Surrogate-model predictions

P6/mmm YGa<sub>2</sub>(0001)/P2<sub>1</sub>3 CoSi(111) junction | estimated r2SCAN+rVV10 | work of separation: 3.27 J/m2